Approximate values: calculated results with some random noise added.

Checked the approximate r2SCAN metastable trap level Et − Ev (3+/2+) for Vac_N–C_Si in β-Si₃N₄ (#176) (remark: C_Si–v_N can rearrange into a lower defect) and got about 1.1 eV.
Result for N on O's site next to a vacancy of O in bixbyite In2O3 (Ia-3) (remark: the host may rearrange around N_O–v_O(+4)), approximate r2SCAN level, metastable trap level Et − Ev (4+/3+): about 0.1 eV.
We report the approximate r2SCAN metastable trap level Et − Ev (−/2−) for N on O's site next to interstitial F in monoclinic HfO2 (P21/c) (remark: N_O–F_i can rearrange into a lower defect) as 1.25 eV.
Based on approximate HSE06, the metastable acceptor ionization energy (0/−) for Y_Hf–La_Zr in HfZrO₄ (#7, atomically ordered alloy) is estimated at about 1.47 eV.
